# Output of a DFT surrogate

Within ML-r²SCAN, Zr10In8Fe3Ni15 in P-3m1 is found to have a resistivity times mean free path of 28 ×10⁻¹⁶ Ω m². Within ML-r²SCAN, Rb6Al2Ag6Te3Au in C2/m is found to have a resistivity times mean free path of 77 ×10⁻¹⁶ Ω m². HfGaAs in P21/m was studied in ML-r²SCAN, where its resistivity times mean free path equals 23 ×10⁻¹⁶ Ω m². Within ML-r2SCAN+rVV10, La5AlBi2 in Pbam is found to have a resistivity times mean free path of 39 ×10⁻¹⁶ Ω m². orthorhombic Y8Rh3In2 in #65 was studied in ML-r²SCAN, where its resistivity times mean free path equals 28 ×10⁻¹⁶ Ω m². trigonal Mg6Ta9Zn3Fe in #150 was studied in ML-r²SCAN, where its resistivity times mean free path equals 23 ×10⁻¹⁶ Ω m². Within ML-r²SCAN, triclinic Ni7RhSi8 in #2 is found to have a resistivity times mean free path of 17 ×10⁻¹⁶ Ω m². Within ML-r²SCAN, Ca2PdAg12 in P4/mmm is found to have a resistivity times mean free path of 14 ×10⁻¹⁶ Ω m². Within ML-r²SCAN, orthorhombic Mn2Ni3Mg in #65 is found to have a resistivity times mean free path of 14 ×10⁻¹⁶ Ω m². tetragonal ScTi2Pd3 in #123 was studied in ML-r²SCAN, where its resistivity times mean free path equals 11 ×10⁻¹⁶ Ω m². Within ML-r²SCAN, Ca3Cu8V in R3m is found to have a resistivity times mean free path of 23 ×10⁻¹⁶ Ω m². Within ML-r²SCAN, tetragonal Ce4PdAl3 in #123 is found to have a resistivity times mean free path of 25 ×10⁻¹⁶ Ω m². Within ML-r²SCAN, Ni4CoP in P4/mmm is found to have a resistivity times mean free path of 11 ×10⁻¹⁶ Ω m². orthorhombic La2Mg4Te6Ir3Rh2 in #38 was studied in ML-r²SCAN, where its resistivity times mean free path equals 40 ×10⁻¹⁶ Ω m². tetragonal Zr6FCu in #139 was studied in ML-r²SCAN, where its resistivity times mean free path equals 19 ×10⁻¹⁶ Ω m². Within ML-r²SCAN, tetragonal La3Ge2Si2N3 in #139 is found to have a resistivity times mean free path of 32 ×10⁻¹⁶ Ω m².